Machine-learning estimates, not calculations

CdP$_2$(010) [Pna2$_1$]/Bi$_{12}$GeO$_{20}$(100) [I23] | surrogate r²SCAN+rVV10 | work of separation 0.81 J/m²
CuZn(110) on an YTaO$_4$(010) substrate | surrogate r²SCAN+rVV10 (remark: this method failed a lab check: a work of adhesion's change between two substrates) | work of separation 0.53 J/m²
InTaO$_4$(010) [P2/c]/AlInN$_2$(010) [Pmc2$_1$] [wurtzite (10-10)] | surrogate r²SCAN+rVV10 | work of separation 2.44 J/m²
Hf(0001) on a ZrO2-terminated BaZrO$_3$(001) substrate | surrogate r²SCAN+rVV10 (remark: this method failed a lab check: a work of adhesion's change between two substrates) | work of separation 1.78 J/m²
TiAl(110) [P4/mmm]/Ni$_3$P(100) [I$\bar{4}$] | surrogate r²SCAN+rVV10 | work of separation 3.76 J/m²
In$_2$Si$_2$O$_7$(010) [C2/m]/BaMg$_2$Bi$_2$(0001) [P$\bar{3}$m1] | surrogate r²SCAN+rVV10 | work of separation 2.08 J/m²
TaS$_2$(0001) [P6$_3$/mmc]/InPO$_4$(001) [Cmcm] | surrogate r²SCAN+rVV10 (remark: this method failed a lab check: work of separation) | work of separation 0.54 J/m²
Nb$_2$B$_3$(010) [Cmcm]/CuNbO$_3$(110) [C2/m] | surrogate r²SCAN+rVV10 (remark: this method failed a lab check: work of separation) | work of separation 2.83 J/m²
P63mc BeO(11-20) on Fm-3m RbBr(110) | surrogate r²SCAN+rVV10 | work of separation 0.32 J/m²
P-4m2 Si3Ge(112) [diamond structure (110)] on Pnma Bi2S3(100) | surrogate r²SCAN+rVV10 | work of separation 1.16 J/m²
RbSmSe$_2$(10$\bar{1}$1) [R$\bar{3}$m]/RbLuSe$_2$(10$\bar{1}$1) [R$\bar{3}$m] | surrogate r²SCAN+rVV10 | work of separation 0.62 J/m²
FeRh(111) [Pm$\bar{3}$m]/Li$_2$CeP$_2$(0001) [P$\bar{3}$m1] | surrogate r²SCAN+rVV10 (remark: this method failed a lab check: work of separation) | work of separation 2.32 J/m²
R-3m Bi(0001) on F-43m BeTe(111)A | surrogate r²SCAN+rVV10 (remark: this method failed a lab check: work of separation) | work of separation 0.37 J/m²
Pnma GeS(001) on F-43m ZnTe(110) | surrogate r²SCAN+rVV10 | work of separation 0.28 J/m²
La(111) on a Ti-terminated Ti$_2$SnC(0001) substrate | surrogate r²SCAN+rVV10 (remark: this method has passed no lab check, and failed one on pairs that react) | work of separation 2.68 J/m²
PdCoO$_2$(01$\bar{1}$5) [R$\bar{3}$m]/Sr$_3$V$_2$O$_8$(0001) [R$\bar{3}$m] | surrogate r²SCAN+rVV10 (remark: this method failed a lab check: work of separation) | work of separation 1 J/m²
Ni(100) [Fm$\bar{3}$m]/HfO$_2$(110) [Pca2$_1$] | surrogate r²SCAN+rVV10 (remark: this method failed a lab check: work of separation) | work of separation 2.17 J/m²
Pm-3m TiRu(100) on Fddd InOF(011) | surrogate r²SCAN+rVV10 (remark: this method failed a lab check: work of separation) | work of separation 3.64 J/m²
PdGa(110) [P2$_1$3]/SiTe$_2$(0001) [P$\bar{3}$m1] | surrogate r²SCAN+rVV10 | work of separation 1.23 J/m²
P-31m Li2ZrF6(10-10) on P63/mmc BN(0001) | surrogate r²SCAN+rVV10 | work of separation 0.25 J/m²
CaF$_2$(110) [Fm$\bar{3}$m]/Rb$_2$HgO$_2$(110) [I4/mmm] | surrogate r²SCAN+rVV10 | work of separation 0.66 J/m²
Hf$_5$Si$_3$(10$\bar{1}$0) [P6$_3$/mcm]/RbPrSe$_2$(10$\bar{1}$4) [R$\bar{3}$m] | surrogate r²SCAN+rVV10 (remark: this method failed a lab check: work of separation) | work of separation 1.42 J/m²
YAg(100) [Pm$\bar{3}$m]/Ag(110) [Fm$\bar{3}$m] | surrogate r²SCAN+rVV10 | work of separation 2.48 J/m²
Fd-3m ZrW2(111) on Fm-3m HfO2(111) | surrogate r²SCAN+rVV10 (remark: this method failed a lab check: work of separation) | work of separation 2.03 J/m²